Surrogate-model predictions

Task: estimate the estimated r2SCAN+rVV10 result for the CsCl-type ErMg(100)/hexagonal ruthenium(0001) interface.
Answer: work per unit area to separate the interface into two free surfaces 3.8 J/m²

Task: estimate the estimated r2SCAN+rVV10 result for the face-centered cubic actinium(111)/rhombohedral Ge$_{4}$As$_{2}$Te$_{7}$(0001) interface (remark: this method failed a lab check: work of separation).
Answer: work per unit area to separate the interface into two free surfaces 1.69 J/m²

Task: estimate the estimated r2SCAN+rVV10 result for the AlB2-type ThNi$_{2}$(10$\bar{1}$1)/hexagonal close-packed osmium(10$\bar{1}$1) interface.
Answer: work per unit area to separate the interface into two free surfaces 4.74 J/m²

Q: What does estimated r2SCAN+rVV10 give for Fm-3m TaN(100) on R-3m Sb(01-15)?
A: The work per unit area to separate the interface into two free surfaces is 1.17 J/m².

Task: estimate the estimated r2SCAN+rVV10 result for cadmium(0001) in contact with wurtzite-type zinc oxide (10$\bar{1}$0) (remark: this method failed a lab check: a work of adhesion's change between two substrates).
Answer: reversible work per unit area to separate the interface into two free surfaces 0.88 J/m²

Task: estimate the estimated r2SCAN+rVV10 result for the rhombohedral RbNdS$_{2}$(0001)/t-HfO$_{2}$(101) interface.
Answer: work per unit area to separate the interface into two free surfaces 0.26 J/m²

Task: estimate the estimated r2SCAN+rVV10 result for the cubic aluminum phosphide (111)A/cubic barium fluoride (111) interface.
Answer: work per unit area to separate the interface into two free surfaces 1.03 J/m²

Task: estimate the estimated r2SCAN+rVV10 result for the cubic tetrairon nitride (100)/tetragonal Ir$_{3}$Si(101) interface.
Answer: work per unit area to separate the interface into two free surfaces 5.09 J/m²